Rough figures, taken from calculations and perturbed at random.

With exchange and correlation described by approximate r²SCAN, the interface segregation energy E_seg with respect to bulk Si for substitutional Tl on Ge or Si sites at the Si0.5Ge0.5/Si(110) interface (impurity sheet density 1.19×10¹⁴ cm⁻²) (remark: the alloy is an ordered stand-in) is about -0.2 eV.
For substitutional Mg on Ge or Si sites at the Ge/Si(001) interface (impurity sheet density 1.69×10¹⁴ cm⁻²), the interface segregation energy E_seg with respect to bulk Ge at the approximate r²SCAN level of theory is 0.11 eV.
Using approximate r²SCAN, we find that the interface segregation energy E_seg with respect to bulk Si for substitutional P on Ge or Si sites at the Si0.5Ge0.5/Si(001) interface (impurity sheet density 0.84×10¹⁴ cm⁻²) (remark: the alloy is an ordered stand-in) is -0.06 eV.
When F_i at the In0.5Al0.5P/In0.5Ga0.5P(001) heterointerface (impurity sheet density 1.55×10¹⁴ cm⁻²) is treated with approximate HSE, the energy to transfer the dopant from the In0.5Ga0.5P interior to the interface is -0.7 eV.
With the approximate r²SCAN functional, the interface segregation energy E_seg with respect to bulk Ge for interstitial chlorine at the interface of GaAs grown on (001)-oriented germanium (impurity sheet density 1.55×10¹⁴ cm⁻²) (remark: another sort of site lies lower) works out to -0.1 eV.
For a system consisting of the Mn-on-Ga or Mn-on-In substitutional defect at the interface of In0.25Ga0.75As on (001) GaAs (impurity sheet density 1.56×10¹⁴ cm⁻²), the approximate r²SCAN energy to transfer the dopant from the GaAs interior to the interface is about -0.25 eV.
The value we adopt for the approximate r²SCAN interface segregation energy E_seg with respect to bulk Si of As in place of Ge or Si at the interface of Si0.5Ge0.5 on Si(110) (1.19×10¹⁴ per cm²) (remark: the alloy is an ordered stand-in) is 0.1 eV.
